A fitted model's guesses (not simulated directly):

## junction between SrxPb1−xZrO3 (x = 0.5) and SrZrxHf1−xO3 (x = 0.75), strained to PrScO3 (001)
an ML model of a dielectric-dependent hybrid + spin-orbit coupling results
remark: this method failed a lab check
valence band offset ΔEv (positive if lower in SrZr0.75Hf0.25O3): 1.4 eV

## amorphous Ni88Zn12 oxide
ML-r2SCAN+rVV10 results
remark: a learned potential made the glass
Young modulus: 102 GPa